Hf5H6AgClN2O4 (space group P-1) by ML-r²SCAN+rVV10 => electron effective mass m* 1.8 m0
Nd3NiGaSe7 (space group P63) by ML-r2SCAN => electron effective mass m* 5 m0
Ca2CrCoO7 (space group C2/c, monoclinic) by ML-r²SCAN+U => electron effective mass m* 7 m0
Hg6H4BrNO3 (space group P21/c) by ML-r²SCAN+rVV10 => electron effective mass m* 0.4 m0